Properties predicted by machine learning for possibly hypothetical materials

formula, symmetry, method, remark, result
P-3m1 Pr2O2Se(01-11) on R-3m CuGaO2(01-12), -, ML-r2SCAN+rVV10 with HSE06 band edges, 4f levels left out, ΔE_v (film relative to the substrate) 0.11 eV
AlLa2Si2, C2/m, ML-DFT (r2SCAN), -, K_0 70 GPa